Ir(111)/zinc blende-structured SiC(110) interface / ML-r2SCAN+rVV10 with HSE06 band edges / barrier height Φ_Bn: 0.90 eV
Cu3Au(111) on TiO2(001) (anatase structure) / ML-r2SCAN+rVV10 with HSE06 band edges / barrier height Φ_Bn: 0.22 eV